Machine-learning estimates, not calculations

Crystal; Method; Remark; Work of separation W_sep [J/m^2]
orthorhombic Cu2GeTe3(101)/trigonal Ho2O2Se(0001) junction; ML-r²SCAN+rVV10; this method failed a lab check: work of separation; 0.57
cubic YZn(110)/tetragonal NbTe4(100) junction; ML-r²SCAN+rVV10; -; 1.79
Os(0001)/WO3(010) (monoclinic tungsten trioxide type) stack; ML-r²SCAN+rVV10; this method failed a lab check: a work of adhesion's change between two substrates; 0.87
tetragonal CaGeN2(100)/cubic SnTe(100) junction; ML-r²SCAN+rVV10; -; 1.42
orthorhombic CaZrO3(010)/tetragonal K2MgH4(001) junction; ML-r²SCAN+rVV10; -; 1.39
tetragonal Hf3Ge2(100)/cubic Mo(100) junction; ML-r²SCAN+rVV10; -; 4.55
tetragonal AgGaSe2(110)/trigonal ThCu2P2(0001) junction; ML-r²SCAN+rVV10; -; 0.55
Fd-3m LiGa(111) on P63/mmc Zn(0001); ML-r²SCAN+rVV10; -; 1.16